ML estimates.

Ca3InN3 in P63/m; ML-r²SCAN; E_form -0.76 eV atom⁻¹
Ti2Cu3 in contact with Si(001), with Te segregated at the interface; ML-r²SCAN with HSE06 band edges (remark: this method failed a lab check); Schottky barrier height for electrons 0.29 eV
TiSi2(010) (Cmcm)/GaN(110) (F-43m) stack; ML-r²SCAN+rVV10 (remark: this method failed a lab check); work of separation W_sep 2.61 J/m2
Au(111) (Fm-3m) deposited on BaMoO4(101) (I4_1/a), coincidence cell 2; ML-r²SCAN+rVV10 with HSE06 band edges (remark: this method failed a lab check); Schottky barrier height for electrons 3.00 eV
ZrO2–ZrV interface; ML-r²SCAN (remark: a learned potential made the glass); work of separation with slabs frozen at the interface geometry 4.17 J/m2
CeO2(111) (Fm-3m) deposited on SnO2(100) (P4_2/mnm); ML-r²SCAN+rVV10 with HSE06 band edges; valence band offset Ev(CeO2) − Ev(SnO2) 0.32 eV
monoclinic MnInTeO6 in Pc, monoclinic, (001) surface; ML-r²SCAN+U; ionisation energy 6.66 eV
monoclinic Sb in C2/m, monoclinic, dilute-limit La incorporation; ML-r²SCAN+rVV10; ΔH_sol (elemental solute reference) -1.72 eV
SiO2(110) (I-42d) deposited on AlGaAs2(100) (P-4m2) [zincblende (110)]; ML-r²SCAN+rVV10 with HSE06 band edges; valence band offset Ev(SiO2) − Ev(AlGaAs2) -4.26 eV
K2SrCl4 in Pbam; ML-r²SCAN+rVV10; effective mass of holes 4.0 mₑ
orthorhombic ZrAu in Pmma, orthorhombic, (110) surface; ML-r²SCAN; surface energy 1.49 J/m2
cubic BiCoTe in P2_13, cubic, neutral bismuth monovacancy (V_Bi), Bi-rich; ML-r²SCAN+rVV10; defect formation energy 2.21 eV